Q: What does ML-r2SCAN+U give for monoclinic Ni2Te2S3O3 in Cm (at 300 K)?
A: The isotope-pure lattice thermal conductivity (LTC) is 1.80 W/m-K.

Q: What does ML-DFT-r2SCAN give for tetragonal RaCa3Ti4O12 in I41/a?
A: The isotopically pure average lattice thermal conductivity at 300 K (r2SCAN, BTE) is 2.27 W/m-K.

Task: estimate the ML-DFT-r2SCAN result for trigonal Ca2BiB7O14 in P3m1.
Answer: isotopically pure average lattice thermal conductivity at 300 K (r2SCAN, BTE) 3.3 W/m-K

Task: estimate the ML-DFT-r2SCAN result for ZnSbO3F in P21/m (at 300 K).
Answer: isotope-pure lattice thermal conductivity (LTC) 4.7 W/m-K

Task: estimate the ML-r2SCAN+U+rVV10 result for triclinic Li4Mn8Tl3Cl24 in P1 (at 300 K).
Answer: isotope-pure lattice thermal conductivity (LTC) 0.52 W/m-K

Q: What does ML-r2SCAN+rVV10 give for orthorhombic Sc3ThO7 in Imm2?
A: The isotopically pure average lattice thermal conductivity at 300 K (r2SCAN, BTE) is 4.1 W/m-K.

Task: estimate the ML-r2SCAN+rVV10 result for tetragonal SbCuIn2Se4 in I-4.
Answer: isotopically pure average lattice thermal conductivity at 300 K (r2SCAN, BTE) 1.89 W/m-K

Q: What does ML-DFT-r2SCAN give for orthorhombic LuScO3 in Pnma (at 300 K)?
A: The isotope-pure lattice thermal conductivity (LTC) is 2.92 W/m-K.